Estimates for ideal, clean interfaces

compound & theory & remark & separation work [J m-2] \\
\hline
Im-3m W(110) on Pnma YScO3(100) & ML-r2SCAN+rVV10 & this method failed a lab check: work of separation & 2.04 \\
monoclinic ScTaO₄ (010) on a SiO₂ (001) (P4₁2₁2) substrate & ML-r2SCAN+rVV10 & - & 2.85 \\
Fm-3m SnF3(111) on P-3m1 CaO2H2(0001) & ML-r2SCAN+rVV10 & - & 0.38 \\
AlB2-type YSi₂ (101̄0) on a hexagonal Cr₂AlC (0001) substrate & ML-r2SCAN+rVV10 & - & 3.91 \\
hexagonal MgB₂ (101̄1) on a cubic ZrN (100) substrate & ML-r2SCAN+rVV10 & - & 1.73 \\
cubic LaRu₂ (110) on an orthorhombic Pd₃Te₂ (010) substrate & ML-r2SCAN+rVV10 & - & 2.84 \\
orthorhombic TiSi (001) on a NaTl-type LiGa (111) substrate & ML-r2SCAN+rVV10 & - & 1.54 \\
rhombohedral NiS (101̄1) on a B20 PdGa (100) substrate & ML-r2SCAN+rVV10 & - & 1.74 \\
tetragonal BaTiO₃ (100) on a rhombohedral LaCuO₂ (011̄2) substrate & ML-r2SCAN+rVV10 & - & 1.63 \\
CsCl-type YbIn (111) on a c-BN (111)B substrate & ML-r2SCAN+rVV10 & this method failed a lab check: work of separation & 2.41 \\
CsCl-type NdZn (110) on an orthorhombic Rh₂O₃ (100) substrate & ML-r2SCAN+rVV10 & this method failed a lab check: work of separation & 3.65 \\
cubic PbSe (111) on a hexagonal Si₃N₄ (101̄0) substrate & ML-r2SCAN+rVV10 & - & 1.64 \\
Pnna SnWO4(010) on Pmc21 InGaN2(010) [wurtzite (10-10)] & ML-r2SCAN+rVV10 & - & 1.06 \\
hexagonal Ti (0001) on a hexagonal NbSi₂ (0001) substrate & ML-r2SCAN+rVV10 & - & 4.62 \\
AlB2-type ThNi₂ (0001) on a bcc W (100) substrate & ML-r2SCAN+rVV10 & - & 5.59 \\
orthorhombic TiGe₂ (111) on a tetragonal VNi₃ (001) substrate & ML-r2SCAN+rVV10 & - & 3.71 \\